Surrogate-model predictions

We ran ML-estimated r2SCAN+rVV10 on orthorhombic SrHfO3(101) grown on rhombohedral NaTmS2(10-14) and found that its interface separation energy is 1.7 J/m².